Crystal, Symmetry, Functional, Lowest plasmon [eV]
HfNb3In, C2/m, ML-r2SCAN meta-GGA, 18.2
Mg2Ge2Ir2PdRh, Pm, ML-r2SCAN meta-GGA, 19.4